crystal  symmetry  functional  remark  total magnetic moment per atom [μB per atom]
Ca4SmO5  #79  ML-r²SCAN+rVV10  4f moments left out  0.00